Estimates from a network trained on simulations for real and hypothetical materials (not calculations):

We ran ML-r2SCAN+rVV10 on a film of cubic Pd(110) on tetragonal Pb₂ZrTiO₆(110) [perovskite (100)] (remark: this method failed a lab check) and found that its work of separation per unit area is 1.70 J m-2.
We ran ML-HSE on IrGe₁₄Si₁₇ (space group Pm) and found that its estimated energy band gap is 0.00 eV.
We ran ML-r²SCAN on Li2TiTe3 (space group P-1) (remark: without LO-TO splitting) and found that its top zone-centre optical mode is 309 cm^-1.
We ran ML-r2SCAN+rVV10 with HSE06 band edges on a hexagonal Ti(0001)/tetragonal CuGaS₂(101) stack (remark: this method failed a lab check) and found that its n-SBH is 0.93 eV.
When glassy Ge₇₃N₄H₂₃ (mass density 1.746 g cm⁻³) is calculated with ML-r²SCAN (remark: a learned potential made the glass), the static dielectric constant ε0 is 16.1.
We ran ML-r²SCAN on Cu2Ge6Sb4Pd5Rh3 (space group Pmc21) (remark: without LO-TO splitting) and found that its top zone-centre optical mode is 266 cm^-1.
We ran ML-r²SCAN on dilute-limit V incorporation in fcc copper and found that its solution enthalpy referenced to the pure solute element is 0.81 eV.
When KBaTiTaO₆ (space group R3m) is calculated with ML-r²SCAN, the bulk modulus B0 is 135 GPa.